crystal & symmetry & method & vibrational Helmholtz energy A_vib at 200 K [meV atom⁻¹] \\
\hline
ordered FeTe0.8S0.2 & I-4m2, no. 119 & ML-r2SCAN+rVV10 & 1 \\
Mn4Tb8Ba5O21 & I4/m, no. 87 & ML-r2SCAN+U & 33 \\